BaAlH5 (P21212)
functional: ML-r2SCAN
heat of formation: -0.42 eV/atom

tetragonal LiNi2AlTe4 (No. 121), (102) surface plane
functional: ML-r2SCAN+rVV10
valence band maximum below the vacuum level: 5.11 eV

monoclinic KSbSe2 (No. 9)
functional: ML-HSE06
ion-clamped dielectric constant: 5.91

Ag, dilute Mo impurity
functional: ML-r2SCAN
solution energy E_sol (elemental solute reference): 2.63 eV

non-crystalline Si–Al–Sr–O–N (19.5 at.% Si, 14.6 at.% Al, 3.4 at.% Sr, 58.7 at.% O and 3.7 at.% N)
functional: an ML model of a learned potential
mass density: 2.70 g/cm^3

Br in the Au matrix (T = 700 K)
functional: ML-r2SCAN
grain-boundary segregation free energy ΔG_seg: -0.55 eV

amorphous SiO2/HfO2 with an oxide layer of 50% Ba and 50% Zr
functional: ML-r2SCAN
remark: a learned potential made the glass; this method failed a lab check; the HfO2 is largely crystalline
ΔVt: -0.860 V

Al0.25Ga0.75As0.625Sb0.375/In0.875Ga0.125As0.5P0.5 heterojunction, pseudomorphic on GaAs0.5625Sb0.4375(001)
functional: ML-HSE06 + SOC
remark: this method failed a lab check
conduction band offset (In0.875Ga0.125As0.5P0.5 relative to Al0.25Ga0.75As0.625Sb0.375): -0.54 eV

silver (100)/1L-ZrNCl
functional: ML-r2SCAN+rVV10 with HSE06 band edges
remark: this method failed a lab check
n-type barrier height: 0.11 eV

LuGe5 (P21/m), (001) surface
functional: ML-r2SCAN
surface energy: 0.87 J m-2

Pna21 ZnSiN2(100) on F-43m InP(100)
functional: ML-r2SCAN+rVV10 with HSE06 band edges
valence band offset (ZnSiN2 relative to InP): -1.30 eV

non-crystalline Ga–P–Zn–La–O (22.6 at.% Ga, 8.3 at.% P, 5.3 at.% Zn, 1.5 at.% La and 62.3 at.% O)
functional: ML-r2SCAN+rVV10
remark: a learned potential made the glass
mass density: 4.50 g/cm^3

monoclinic Sn9SbTe6Se5 (No. 7)
functional: ML-r2SCAN+rVV10
heat of formation: -0.30 eV/atom

HgBi2S4 (2L)
functional: ML-r2SCAN+rVV10
remark: this method failed a lab check
ideal work of separation: 0.501 J m-2

cubic lithium (110)/tetragonal SrTiN2 (001) Schottky contact
functional: ML-r2SCAN+rVV10 with HSE06 band edges
remark: this method failed a lab check
n-type barrier height: 0.09 eV

BaMg2Al2N4 (P4/m)
functional: ML-r2SCAN
average electron effective mass: 0.61 m₀